Surrogate-model predictions

Calculations on P63/mmc MoSe2(0001) on R-3m NaErS2(10-14) with ML-predicted r2SCAN+rVV10 yield a work of separation W_sep of 0.32 J/m².